These calculated values have been blurred a little, so none is exact

monoclinic HfO2, S on O's site next to S on O's site | approximate HSE06 (remark: S_O–S_O(+6) may not be converged; the host may rearrange around S_O–S_O(+6); a level of S_O–S_O may be missing) | ε(+6/+4) above the valence band maximum: 1.67 eV
4H-SiC, single C vacancy immediately neighbouring the N-on-C substitution | approximate HSE06 | position of the +2/+1 level above the VBM: 1.37 eV
cubic diamond (C), 1NN complex of a vacancy left by a missing C atom with the H_i defect | approximate HSE06 | association energy for v_C(-1) + H_i(-1) → v_C–H_i(-2): 5.26 eV
zinc-blende GaSb, 1NN complex of the Te_Sb substitutional defect with the H interstitial | approximate HSE06 (remark: the host may rearrange around Te_Sb–H_i(0)) | binding energy with pair and constituents neutral: 1.39 eV
HfZrO4 (Pc), complex of La substituting for Hf and substitutional F on the O site at nearest-neighbour separation, an ordered alloy | approximate HSE06 | binding energy (positive if they attract) (F_O(0) + La_Hf(-1) → F_O–La_Hf(-1)): 0.53 eV
cubic Y2O3, complex of Hf on the Y site and a Hf atom occupying an Y site | approximate HSE06 | complex binding energy for total charge +2: -0.12 eV
silicon, C atom occupying a Si site next to Zn substituting for Si | approximate HSE06 | binding energy with pair and constituents neutral: 0.51 eV
zinc-blende AlAs (F-43m), Be at an Al site next to the Al vacancy | approximate HSE06 (remark: Be_Al–v_Al can rearrange into a lower defect; v_Al can rearrange into a lower defect) | energy gain upon Be_Al(-1) + v_Al(-3) → Be_Al–v_Al(-4): -0.96 eV
β-Ga2O3 (C2/m), C on O's site next to C on O's site | approximate HSE06 (remark: the host may rearrange around C_O(+2)) | binding energy (positive if they attract) (C_O(0) + C_O(+2) → C_O–C_O(+2)): 3.57 eV
α-quartz SiO2, nearest-neighbour configuration of substitutional Zr on the Si site and a single O vacancy | approximate HSE06 | 0/-1 level relative to the VBM: 6.35 eV
MgO (Fm-3m), one Li atom in place of a host Mg atom and Li at a site normally held by Mg on neighbouring sites | approximate HSE06 | binding energy of the complex formed via Li_Mg(-1) + Li_Mg(0) → Li_Mg–Li_Mg(-1): 0.25 eV
molybdenite (MoS2) (P63/mmc), vacancy left by a missing Mo atom adjacent to a single Se atom replacing S | approximate HSE06 | association energy for Se_S(0) + v_Mo(0) → Se_S–v_Mo(0): -0.41 eV
crystalline InGaZnO4, with Ga and Zn ordered in rows, interstitial F adjacent to Si at a site normally held by Ga | approximate HSE06 (remark: Si_Ga–F_i(0) can rearrange into a lower defect; Si_Ga–F_i can rearrange into a lower defect; F_i can rearrange into a lower defect) | binding energy evaluated at mid-gap: -0.01 eV
cubic BN, C_B-V_N pair | approximate HSE06 (remark: C_B–v_N can rearrange into a lower defect; at or just beyond a band edge in HSE06) | (+3/+2) level measured from the valence band maximum: -0.5 eV
rhombohedral LaAlO3, Si on Al's site next to interstitial H | approximate HSE06 | fixed-charge binding energy for Si_Al(+1) + H_i(-1) → Si_Al–H_i(0): 0.27 eV
2H-WSe2 (P63/mmc), O on Se's site next to Re on W's site | approximate HSE06 | transition level below conduction band (+1/0): -0.01 eV
bixbyite In2O3, Ga_In-Ti_In pair | approximate HSE06 | energy released by the reaction Ga_In(0) + Ti_In(+1) → Ga_In–Ti_In(+1): -0.66 eV
zinc-blende GaP (F-43m), N at a site normally held by P in the first coordination shell of an empty Ga lattice site | approximate HSE06 (remark: N_P–v_Ga can rearrange into a lower defect) | E(-1/-2) − E_VBM: 0.97 eV
anatase TiO2, interstitial B atoms in charge state +3 | approximate HSE06 | migration barrier (in all three dimensions): 1.62 eV
α-Al2O3, Hf at an Al site beside Cl replacing an O atom | approximate HSE06 (remark: the host may rearrange around Cl_O–Hf_Al(-3); some electrons of Cl_O–Hf_Al(-3) may be the host's own; a lower state of Cl_O–Hf_Al(-3) may be missing; the host may rearrange around Cl_O(-1); some electrons of Hf_Al(-2) may be the host's own) | binding energy (positive if they attract) (Cl_O(-1) + Hf_Al(-2) → Cl_O–Hf_Al(-3)): 1.6 eV
Ge (Fd-3m), interstitially diffusing Ar in charge state 0, diamond-cubic | approximate HSE06 | activation energy for migration (in all three dimensions): 1.64 eV
orthorhombic Si2N2O, P on the Si sublattice next to a single P atom replacing Si | approximate HSE06 | binding energy (positive if they attract) (between neutral defects): 3.27 eV
quartz-type GeO2, Au interstitial, q = +1 | approximate r2SCAN | energy barrier for diffusion (excluding formation) (along [0 0 1]): 0.18 eV
monoclinic ZrO2, complex of the Ti-on-Zr substitution and the Si_Zr substitutional defect at nearest-neighbour separation | approximate HSE06 | binding energy (positive if they attract) (Si_Zr(+1) + Ti_Zr(0) → Si_Zr–Ti_Zr(+1)): 0.18 eV
CuAu-I ordered InGaAs2, Si_Ga-Si_Ga complex, an ordered alloy | approximate HSE06 (remark: Si_Ga–Si_Ga(+2) can rearrange into a lower defect) | binding energy evaluated at the valence band's top: -0.3 eV
A-type La2O3, Hf on La's site next to N on O's site | approximate HSE06 | transition level above valence band (+3/0): 1.87 eV
B4 ZnO, complex of a single Sn atom replacing Zn and the Sn-on-Zn substitution at nearest-neighbour separation | approximate HSE06 (remark: Sn_Zn–Sn_Zn(+4) may not be converged) | transition level below conduction band (+4/+2): 0.84 eV
wurtzite GaN, first-neighbour pair formed by Ca substituting for Ga and the Li-on-Ga substitution | approximate HSE06 | -2/-3 thermodynamic level (from VBM): 2.19 eV
beta-Si3N4, substitutional C on the Si sublattice | approximate HSE06 | transition level for 0/-2 relative to the VBM: 4.41 eV
wurtzite AlN (P63mc), complex of the N vacancy and C occupying one N site at nearest-neighbour separation | approximate HSE06 | 0/-1 level, VBM-referenced: 4.77 eV
hafnon (HfSiO4), substitutional Ti on the Hf sublattice | approximate HSE06 | charge transition level (+1/0) below the conduction band minimum: 7.05 eV